Machine-learning estimates, not calculations

crystal; symmetry; case; functional; result
tetragonal TiSrO3; I4/mcm; Sr_i-Cr_i; estimated HSE06 hybrid DFT; pairing energy (positive means attraction) for EF = Ev + Eg/2 -0.05 eV
HfSiO4; I41/amd; Ti_Hf-Sn_Hf; surrogate HSE06 hybrid DFT; pairing energy (positive means attraction) for Sn_Hf^+ + Ti_Hf^0 -> (Sn_Hf–Ti_Hf)^+ 0 eV
diamond (C); -; pair made of a vanadium interstitial defect and substitutional tellurium; surrogate HSE06 hybrid DFT; pairing energy (positive means attraction) for Te_C^2+ + vanadium_i^+ -> (Te_C–vanadium_i)^3+ -0.93 eV
wurtzite AlN; -; Zr_Al-Sc_Al; estimated HSE06 hybrid DFT; pairing energy (positive means attraction) for p-type limit, EF = Ev 0.01 eV
monoclinic HfO2; -; Li_Hf-Ba_Hf; ML-HSE06 hybrid DFT; pairing energy (positive means attraction) for Ba_Hf^0 + Li_Hf^- -> (Ba_Hf–Li_Hf)^- 2.44 eV
zinc-blende AlAs; F-43m; Ni_i-Zr_Al; surrogate HSE06 hybrid DFT; pairing energy (positive means attraction) for Zr_Al^+ + Ni_i^0 -> (Zr_Al–Ni_i)^+ 0.26 eV
zinc-blende InP; -; Cu_i-As_In; estimated HSE06 hybrid DFT; pairing energy (positive means attraction) for As_In^+ + Cu_i^+ -> (As_In–Cu_i)^2+ -0.14 eV
wurtzite ZnO; P63mc; As on O's site next to N on O's site; surrogate HSE06 hybrid DFT; pairing energy (positive means attraction) for As_O^0 + N_O^- -> (As_O–N_O)^- 0.37 eV